compound & symmetry & functional & remark & result \\
\hline
amorphous Ge20Te51S29 & - & ML-r2SCAN+rVV10 & a learned potential made the glass & formation energy -0.06 eV/atom \\
Re2VTi3O & Fd-3m & ML-r2SCAN meta-GGA & - & predicted band gap 0.00 eV \\